Learned estimates of DFT results for real and hypothetical materials

| Formula | Space group | Theory | Remark | Maximum zone-center phonon frequency (no LO-TO splitting) [cm⁻¹] |
|---|---|---|---|---|
| C17H19N | No. 2 | ML-r2SCAN | without LO-TO splitting | 3202 |